Surrogate-model predictions for real and hypothetical materials (not simulated directly):

We ran ML-r2SCAN+rVV10 on Be1 Bi2 Te4 (R-3m) (remark: without LO-TO splitting) and found that its top optical phonon is 445 cm⁻¹. When amorphous Si68B19Ge13 oxide is calculated with ML-r2SCAN+rVV10 (remark: a learned potential made the glass), the density is 2.35 g/cm³. We ran ML-r²SCAN on Ti4Nb2C5 (C2/m) and found that its resistivity at 300 K is 25.2 μΩ cm. We ran ML-r²SCAN on Zr8Ti (I4/mmm) and found that its predicted band gap is 0.00 eV. We ran ML-r²SCAN on Cu1 Mn2 Pt9 (P4/mmm) and found that its plasma frequency is 5.11 eV. When a single As ↔ Rb site swap in As1 Ra1 Rb1 (Pnma) (charge: 0) is calculated with ML-r²SCAN, the energy to exchange two nearby atoms is 3.17 eV. When Cu vacancy in YCu5S4 (Immm) is calculated with ML-r2SCAN with HSE06 band edges (remark: further charges may be stable), the transition level above valence band (0/-1) is 0.00 eV. We ran ML-r2SCAN+rVV10 on melt-quenched amorphous Ge$_{0.51}$Si$_{0.31}$Se$_{0.18}$ (remark: a learned potential made the glass) and found that its Young's modulus is 77 GPa. We ran ML-r²SCAN on K1 O10 Ra3 Sn2 Ta1 (P4/mmm) and found that its shear modulus is 76 GPa. We ran ML-RPBE on the (110) Rb3 S3 Tl1 surface (C2/m) and found that its adsorption energy of N by RPBE is 2.16 eV. We ran ML-r²SCAN on Cu2 F9 Mg1 Tl3 (P4/mmm) and found that its bulk modulus is 70 GPa. We ran ML-r2SCAN+rVV10 on melt-quenched amorphous Si$_{0.6}$O$_{0.09}$H$_{0.31}$ (1.749 g/cm3) (remark: a learned potential made the glass) and found that its formation energy is -0.19 eV/atom. When Al1 Fe6 (R-3m) is calculated with ML-r2SCAN, quasi-harmonic to first order, the mean linear thermal expansion at 300 K by r2SCAN is 11.5 10⁻⁶/K. We ran ML-r2SCANh on Au2 Pd1 S4 Si1 (Pnnm) and found that its electronic permittivity is 6.91. When In0.6875Ga0.3125As0.625Sb0.375/AlAs0.3125Sb0.6875 on InAs(110) is calculated with ML-HSE06 with spin–orbit coupling (remark: this method failed a lab check), the electron barrier from the first layer into the second is 1.05 eV. When the (100) surface of BaAlTaO5 (C2/c) is calculated with ML-r²SCAN, the surface energy is 0.91 J/m².